Calculated results with some random noise added

4H-silicon carbide [P63mc], nitrogen–titanium complex (N_i–Ti_Si) by approximate DFT-HSE06 (remark: Ti_Si–N_i can rearrange into a lower defect) → (2+/+) CTL above the VBM -0.17 eV
silicon, fluorine–selenium complex (F_i–Se_Si) by approximate DFT-HSE06 → (+/0) CTL above the VBM 0.72 eV
c-indium oxide, vacancy–tungsten complex (V_In–W_In) by approximate DFT-HSE06 (remark: the host may rearrange around W_In–v_In(+3)) → (3+/0) CTL above the VBM 1.05 eV
monoclinic ordered Hf0.5Zr0.5O2 [Pc], strontium–lanthanum complex (Sr_Hf–La_Hf), alloy in an ordered configuration by approximate DFT-HSE06 (remark: the host may rearrange around La_Hf–Sr_Hf(+2); the host may rearrange around La_Hf–Sr_Hf(+1)) → (2+/+) CTL above the VBM 0.93 eV
C-type scandium oxide, zirconium–fluorine complex (Zr_Sc–F_O) by approximate DFT-HSE06 → (-/2-) CTL above the VBM 5.44 eV
alpha-alumina [R-3c], germanium–germanium complex (Ge_Al–Ge_Al) by approximate DFT-HSE06 → (2+/0) CTL above the VBM 5.48 eV
hexagonal La2O3 [P-3m1], Hf on La's site next to Si on La's site by approximate DFT-HSE06 (remark: the host may rearrange around Hf_La–Si_La(0); Hf_La–Si_La(-2) has rearranged away from the named sites; the host may rearrange around Hf_La–Si_La(-2)) → (0/2-) CTL above the VBM 4.6 eV
cubic carbon [Fd-3m], sulfur–sulfur complex (S_C–S_C) by approximate DFT-HSE06 → (2+/+) CTL above the VBM 3.63 eV
m-hafnium oxide, strontium–carbon complex (Sr_Hf–C_O) by approximate DFT-HSE06 (remark: C_O–Sr_Hf(+4) may not be converged) → (4+/2+) CTL above the VBM 1.94 eV
magnesium oxide, sodium–boron complex (Na_Mg–B_Mg) by approximate DFT-HSE06 → (-/2-) CTL above the VBM 6.74 eV
baddeleyite (zirconia), oxygen–germanium complex (O_i–Ge_Zr) by approximate DFT-HSE06 → (2-/4-) CTL above the VBM 4.1 eV
cubic yttrium oxide, silicon–germanium complex (Si_Y–Ge_Y) by approximate DFT-HSE06 → (2+/0) CTL above the VBM 3.66 eV
CuAu-I ordered In0.5Ga0.5As [P-4m2], vacancy–tellurium complex (V_In–Te_As), alloy in an ordered configuration by approximate DFT-HSE06 → (-/2-) CTL above the VBM 0.57 eV
α-quartz silica [P3221], substitutional boron on the silicon site (B_Si) by approximate DFT-HSE06 → (+/0) CTL above the VBM 0.5 eV
β-Ga2O3 [C2/m], C on O's site next to Li on Ga's site by approximate DFT-HSE06 (remark: C_O–Li_Ga(-1) has rearranged away from the named sites; C_O–Li_Ga(-2) has rearranged away from the named sites) → (-/2-) CTL above the VBM 3.12 eV
cubic boron nitride, carbon–carbon complex (C_N–C_N) by approximate DFT-HSE06 → (0/-) CTL above the VBM 1.75 eV